# Approximate values from a learned model

According to ML-r²SCAN, Al3Li5B2Te10 [I-4] (300 K) has a monoisotopic lattice thermal conductivity of 4 W m⁻¹ K⁻¹.

At the ML-r²SCAN level, Ba4Ta6Ti2O23 [P4/mmm] (at 300 K) shows a monoisotopic lattice thermal conductivity of 4 W m⁻¹ K⁻¹.